Machine-learning estimates (not simulated directly)

La2Ni2O5 [C2/c] / ML-r²SCAN / energy offset of the next same-spin conduction band 0.0 eV